Neural-network predictions for materials that may not exist (not calculations).

[ML-r2SCAN] Zr2OsFeSb2 [P21/m], (10-1) surface: specific surface energy = 1.21 J/m^2
[ML-DD-RSH-CAM] Si2ON2 [Pbcn], S on N's site (remark: further charges may be stable): (0/+) thermodynamic transition level above the valence band edge = 5.78 eV
[ML-HSE06] barium zinc arsenide (Ba2ZnAs2) [Ibam, #72]: static dielectric constant = 20.3
[ML-RPBE] Ta-Cr-Ga compound TaCr2Ga2 [I4/mmm, #139], (103) surface plane: CO adsorption energy using the revised PBE functional of Hammer, Hansen and Nørskov = -1.47 eV